ML estimates for real and hypothetical materials (not simulated directly)

| Formula | Space group | System | Theory | Remark | Result |
|---|---|---|---|---|---|
| Tl2CuCdScTe4 | R-3 | - | ML-r²SCANh | - | enthalpy of formation -0.7 eV atom⁻¹ |
| monolayer GaSe/Os(10-10) interface | - | - | ML-r²SCAN+rVV10 with HSE06 band edges | this method failed a lab check | Schottky barrier to the conduction band 1.0 eV |
| amorphous Al88Zr12 oxynitride with 23% N | - | - | ML-DFT-r2SCAN | a learned potential made the glass | static k value 11 |
| CsNaSnHgTe4(110) slab | No. 121 | - | an ML model of the study of adsorption in HSE06 (starting from r²SCAN+rVV10's structures) | - | E_ads of CO (HSE06) -0.2 eV |
| MgZn2In4Al3GeSbN12 | No. 1 | - | ML-r²SCAN+rVV10 | - | incompressibility 165 GPa |
| Zn3Mo2O9 | P21/m | interstitial H | an ML model of the study of a defect (r²SCAN, against HSE06's band edges) | further charges may be stable | E_f(defect) at E_F = (E_V + E_C)/2 for the most favorable chemical potentials 0.5 eV |
| Zr3SnO8(113) slab | No. 42 | from the bulk band edges | ML-DFT-r2SCAN | - | E_vac − E_VBM 7.5 eV |
| monolayer MoSSe (S side down)/Cu3Au(111) interface | - | - | ML-r²SCAN+rVV10 | - | W_ad (unrelaxed) 0.8 J m⁻² |